Machine-learning estimates, not calculations

ML-estimated r2SCAN predicts that interstitial Mo carrying total charge +6 in Al2O3 (corundum) has a migration barrier of 4.76 eV. estimated HSE06 predicts that a single Fe interstitial and Sr substituting for Hf side by side in monoclinic HfO2 (space group P21/c) (remark: shallow levels aren't counted) has a E(+1/0) − E_VBM of 2.4 eV. ML-estimated HSE06 predicts that boron on the carbon site next to an extra, interstitial nitrogen atom in 4H-SiC (remark: shallow levels aren't counted) has a +3/+2 level, VBM-referenced of 0.16 eV. surrogate HSE06 predicts that S substituting for O adjacent to Mo at a site normally held by In in bixbyite In2O3 has a binding energy (attraction positive) for Mo_In(+3) + S_O(+4) → Mo_In–S_O(+7) of -3.21 eV.